| Formula | Functional | Remark | Result |
|---|---|---|---|
| AlInP₂(100) (P4̄m2) [zincblende (110)] deposited on ZnRh₂O₄(100) (Fd3̄m) | ML-r2SCAN+rVV10 with HSE06 band edges | - | valence-band offset (AlInP₂ minus ZnRh₂O₄) 0.55 eV |
| SrN₂O₆(100) (Pa3̄) deposited on HfS₂(0001) (P3̄m1) | ML-r2SCAN+rVV10 with HSE06 band edges | - | valence-band offset (SrN₂O₆ minus HfS₂) -2.88 eV |
| PbTiO₃(100) (P4mm) deposited on RbYS₂(0001) (R3̄m) | ML-r2SCAN+rVV10 with HSE06 band edges | - | valence-band offset (PbTiO₃ minus RbYS₂) -2.12 eV |
| Rb₂PtS₂(001) (Immm) deposited on SrGd₂O₄(001) (Pnma) | ML-r2SCAN+rVV10 with HSE06 band edges | 4f levels left out | valence-band offset (Rb₂PtS₂ minus SrGd₂O₄) 2.54 eV |
| R-3 CaSnO3(0001) on P4/nmm SnO(001) | ML-r2SCAN+rVV10 with HSE06 band edges | - | valence-band offset (CaSnO₃ minus SnO) -1.68 eV |
| In₂S₃(001) (I4₁/amd) deposited on PbSe(100) (Fm3̄m), coincidence cell 3 | ML-r2SCAN+rVV10 with HSE06 band edges | - | valence-band offset (In₂S₃ minus PbSe) -1.62 eV |
| I4/mmm Ba4As2O(001) on P63/mmc BN(0001) | ML-r2SCAN+rVV10 with HSE06 band edges | - | valence-band offset (Ba₄As₂O minus BN) 3.53 eV |
| RuP₂(101) (Pnnm) deposited on CuAlS₂(101) (I4̄2d) | ML-r2SCAN+rVV10 with HSE06 band edges | - | valence-band offset (RuP₂ minus CuAlS₂) 0.71 eV |
| BiFeO₃(112̄0) (R3c) deposited on YF₃(101) (Pnma) | ML-r2SCAN+rVV10 with HSE06 band edges | - | valence-band offset (BiFeO₃ minus YF₃) 3.63 eV |
| ZrO₂(110) (Pca2₁) deposited on KNbO₃(010) (Amm2) | ML-r2SCAN+rVV10 with HSE06 band edges | - | valence-band offset (ZrO₂ minus KNbO₃) 0.02 eV |
| Pnma YF3(010) on Fm-3m SrSe(100) | ML-r2SCAN+rVV10 with HSE06 band edges | - | valence-band offset (YF₃ minus SrSe) -5.73 eV |
| Bi₂O₂S(021) (Pnnm) deposited on BN(110) (F4̄3m) | ML-r2SCAN+rVV10 with HSE06 band edges | - | valence-band offset (Bi₂O₂S minus BN) 1.35 eV |
| GaF₃(011̄2) (R3̄c) deposited on BaGeO₃(001) (P2₁2₁2₁) | ML-r2SCAN+rVV10 with HSE06 band edges | - | valence-band offset (GaF₃ minus BaGeO₃) -3.32 eV |
| GaSb(111)A (F4̄3m) deposited on CdTe(110) (F4̄3m) | ML-r2SCAN+rVV10 with HSE06 band edges | - | valence-band offset (GaSb minus CdTe) 0.88 eV |
| RbLaS₂(101̄4) (R3̄m) deposited on KI(110) (Fm3̄m) | ML-r2SCAN+rVV10 with HSE06 band edges | - | valence-band offset (RbLaS₂ minus KI) 0.58 eV |
| AlInP₂(112) (P4̄m2) [zincblende (110)] deposited on CdS(110) (F4̄3m) | ML-r2SCAN+rVV10 with HSE06 band edges | - | valence-band offset (AlInP₂ minus CdS) 0.88 eV |